Properties predicted by machine learning for real and hypothetical materials:

the CaO(100) (Fm-3m)/HoTe(100) (Fm-3m) interface was studied in ML-r2SCAN+rVV10, where its minimum atom–atom distance between film and substrate equals 2.24 Å.
the ScSi(010) (Cmcm)/Au(111) (Fm-3m) interface, lattice match 2 was studied in ML-r2SCAN+rVV10, where its minimum atom–atom distance between film and substrate equals 2.56 Å.
Within ML-r2SCAN+rVV10, the NaCl(110) (Fm-3m)/BN(0001) (P63/mmc) interface is found to have a minimum atom–atom distance between film and substrate of 3.18 Å.
Within ML-r2SCAN+rVV10, the YGe3(010) (Cmcm)/LaVO4(001) (P21/c) interface is found to have a minimum atom–atom distance between film and substrate of 2.23 Å.
the RbLuO2(10-14) (R-3m)/YAlO3(100) (Pnma) interface was studied in ML-r2SCAN+rVV10, where its minimum atom–atom distance between film and substrate equals 2.03 Å.
the Pd(111) (Fm-3m)/InGaO3(11-20) (P63/mmc) interface was studied in ML-r2SCAN+rVV10, where its minimum atom–atom distance between film and substrate equals 2.13 Å.
Within ML-r2SCAN+rVV10, the MoP(0001) (P-6m2)/LaPt2(111) (Fd-3m) interface is found to have a minimum atom–atom distance between film and substrate of 2.56 Å.
the IrF3(01-12) (R-3c)/YNbO4(010) (C2/c) interface was studied in ML-r2SCAN+rVV10, where its minimum atom–atom distance between film and substrate equals 1.98 Å.
the NaHoS2(0001) (R-3m)/Si(100) (Fd-3m) interface, lattice match 2 was studied in ML-r2SCAN+rVV10, where its minimum atom–atom distance between film and substrate equals 2.84 Å.
Within ML-r2SCAN+rVV10, I-42m Zr3GeO8(001) on Fm-3m MgO(100), fit 2 is found to have a minimum atom–atom distance between film and substrate of 2.05 Å.
Fm-3m CaSe(100) on Cc Cu2SiSe3(010) was studied in ML-r2SCAN+rVV10, where its minimum atom–atom distance between film and substrate equals 2.38 Å.
Within ML-r2SCAN+rVV10, P-3m1 Ta2C(0001) on Pm-3m ScPt(111) is found to have a minimum atom–atom distance between film and substrate of 2.59 Å.